ML estimates for possibly hypothetical materials (not simulated directly)

In3SbO3 [C2/m]
functional: ML-r2SCAN
estimated bandgap: 0.00 eV

BiO₂ (100) (C2/c) on top of La₂O₃ (110) (Ia3̄)
functional: ML-r2SCAN+rVV10
remark: this method failed a lab check
work of separation: 1.21 J m-2

CuZn (110) on a SrHfO₃ (001) substrate
functional: ML-r2SCAN+rVV10 with HSE06 band edges
electron barrier height: 2.17 eV

BPH₄ [No. 144]
functional: ML-r2SCAN+rVV10
formation energy: -0.14 eV per atom